SrCaRu [P21/c] | ML-DFT (r2SCAN) | mean imaginary part of the interband dielectric function from 800 to 2500 nm 25.5
orthorhombic La1 Si6 [Ccce] | ML-DFT (r2SCAN) | mean imaginary part of the interband dielectric function from 800 to 2500 nm 32.5